Learned estimates of DFT results for known or invented materials (not simulated directly)

At the ML-r2SCAN meta-GGA level, NaY(HfO3)2 (space group C2/c) shows an effective mass of a hole (m*h) of 3.5 m0.

At the ML-r2SCAN meta-GGA level, TbInF4 (space group Cm) shows an effective mass of a hole (m*h) of 1.60 m0.

At the ML-r2SCAN meta-GGA level, Al2V2Cr3FeO14 (space group P-1, #2) shows an effective mass of a hole (m*h) of 11.9 m0.

According to ML-r2SCAN+U, BaV(PO4)2 (space group P-1) has an effective mass of a hole (m*h) of 8.2 m0.